Estimates from a network trained on simulations for real and hypothetical materials (not first-principles results):

Calculations on glassy iron-cobalt-potassium (52 at.% Fe, 34 at.% Co and 14 at.% K) with ML-r2SCAN (remark: a learned potential made the glass) yield a formation energy per atom (E_form) of 0.20 eV/atom.
Calculations on tungsten-nitrogen-hydrogen glass (37 at.% W, 10 at.% N and 53 at.% H, 1.806 g/cc) with ML-r2SCAN+rVV10 (remark: a learned potential made the glass) yield a formation energy per atom (E_form) of 0.15 eV/atom.
With ML-r2SCAN+rVV10, we obtain for Sr26.6Sn15.6O57.8 glass (remark: a learned potential made the glass) a formation energy per atom (E_form) of -2.54 eV/atom.
With ML-r2SCAN+rVV10, we obtain for Zn23Sn18O59 glass (remark: a learned potential made the glass) a formation energy per atom (E_form) of -1.67 eV/atom.
With ML-r2SCAN+rVV10, we obtain for non-crystalline Al0.56Ta0.3Si0.14O1.87 (remark: a learned potential made the glass) a formation energy per atom (E_form) of -3.09 eV/atom.
With ML-r2SCAN+rVV10, we obtain for amorphous Nb77Hf14Zr9 oxynitride with 37% N (remark: a learned potential made the glass) a formation energy per atom (E_form) of -2.36 eV/atom.
Calculations on amorphous Si53Fe47 oxide with ML-r2SCAN+rVV10 (remark: a learned potential made the glass) yield a formation energy per atom (E_form) of -2.62 eV/atom.
Calculations on amorphous Hf71Si15Ti14 oxide with ML-r2SCAN+rVV10 (remark: a learned potential made the glass) yield a formation energy per atom (E_form) of -3.55 eV/atom.
Calculations on amorphous Ti70Si30 oxide with ML-r2SCAN+rVV10 (remark: a learned potential made the glass) yield a formation energy per atom (E_form) of -3.17 eV/atom.
Calculations on Nb17.9Ba11.8P2.7Ti1.4O66.2 glass with ML-r2SCAN+rVV10 (remark: a learned potential made the glass) yield a formation energy per atom (E_form) of -3.07 eV/atom.
Calculations on glassy vanadium-iron-boron-phosphorus (54 at.% V, 14 at.% Fe, 18 at.% B and 14 at.% P) with ML-r2SCAN (remark: a learned potential made the glass) yield a formation energy per atom (E_form) of -0.29 eV/atom.
Calculations on amorphous Sn63Ga27Ge10 oxide with ML-r2SCAN+rVV10 (remark: a learned potential made the glass) yield a formation energy per atom (E_form) of -1.79 eV/atom.
Calculations on amorphous Al45Si30Y25 oxynitride with 73% N with ML-r2SCAN+rVV10 (remark: a learned potential made the glass) yield a formation energy per atom (E_form) of -1.90 eV/atom.
With ML-r2SCAN+rVV10, we obtain for SnSbTe3 glass (remark: a learned potential made the glass) a formation energy per atom (E_form) of -0.04 eV/atom.
With ML-r2SCAN+rVV10, we obtain for boron-phosphorus-hydrogen glass (31 at.% B, 21 at.% P and 48 at.% H, 1.966 g/cc) (remark: a learned potential made the glass) a formation energy per atom (E_form) of 0.05 eV/atom.
Calculations on glassy tungsten-tantalum-molybdenum-boron (48 at.% W, 13 at.% Ta, 5 at.% Mo and 34 at.% B) with ML-r2SCAN (remark: a learned potential made the glass) yield a formation energy per atom (E_form) of -0.01 eV/atom.
With ML-r2SCAN+rVV10, we obtain for SiC:H glass (16 at.% Si, 70 at.% C and 14 at.% H, 2.341 g/cc) (remark: a learned potential made the glass) a formation energy per atom (E_form) of 0.42 eV/atom.
Calculations on glassy nickel-iridium-hafnium (67 at.% Ni, 26 at.% Ir and 7 at.% Hf) with ML-r2SCAN (remark: a learned potential made the glass) yield a formation energy per atom (E_form) of 0.01 eV/atom.
With ML-r2SCAN+rVV10, we obtain for La26.4Te8.7Zr2.6O62.3 glass (remark: a learned potential made the glass) a formation energy per atom (E_form) of -3.07 eV/atom.
Calculations on SiB4.25C0.625N0.375 glass (2.239 g/cc) with ML-r2SCAN+rVV10 (remark: a learned potential made the glass) yield a formation energy per atom (E_form) of 0.21 eV/atom.
Calculations on Zr34.3Ta1.8O45.4N18.5 glass with ML-r2SCAN+rVV10 (remark: a learned potential made the glass) yield a formation energy per atom (E_form) of -3.02 eV/atom.
Calculations on gallium-germanium-silicon-sulfur glass (27 at.% Ga, 15 at.% Ge, 9 at.% Si and 49 at.% S) with ML-r2SCAN+rVV10 (remark: a learned potential made the glass) yield a formation energy per atom (E_form) of -0.44 eV/atom.
Calculations on silicon-tellurium-selenium glass (11 at.% Si, 75 at.% Te and 14 at.% Se) with ML-r2SCAN+rVV10 (remark: a learned potential made the glass) yield a formation energy per atom (E_form) of 0.03 eV/atom.
With ML-r2SCAN+rVV10, we obtain for Zn23Ge18O59 glass (remark: a learned potential made the glass) a formation energy per atom (E_form) of -1.67 eV/atom.
With ML-r2SCAN+rVV10, we obtain for Zn25.2In11.3Ga8.6O55 glass (remark: a learned potential made the glass) a formation energy per atom (E_form) of -1.70 eV/atom.
With ML-r2SCAN+rVV10, we obtain for Zr27.8Ge4.4Pb1.7O66.1 glass (remark: a learned potential made the glass) a formation energy per atom (E_form) of -3.34 eV/atom.
Calculations on germanium-tellurium-selenium-sulfur glass (16 at.% Ge, 66 at.% Te, 10 at.% Se and 8 at.% S) with ML-r2SCAN+rVV10 (remark: a learned potential made the glass) yield a formation energy per atom (E_form) of 0.03 eV/atom.
With ML-r2SCAN+rVV10, we obtain for Si18.7B16.5Zr1.5O60.2N3.2 glass (remark: a learned potential made the glass) a formation energy per atom (E_form) of -2.70 eV/atom.
Calculations on In18.9B12.7Zr6.9O61.4 glass with ML-r2SCAN+rVV10 (remark: a learned potential made the glass) yield a formation energy per atom (E_form) of -2.41 eV/atom.
With ML-r2SCAN+rVV10, we obtain for amorphous Al47Ti42Co11 oxide (remark: a learned potential made the glass) a formation energy per atom (E_form) of -3.13 eV/atom.
With ML-r2SCAN+rVV10, we obtain for B:H glass (51 at.% B and 49 at.% H, 1.910 g/cc) (remark: a learned potential made the glass) a formation energy per atom (E_form) of 0.05 eV/atom.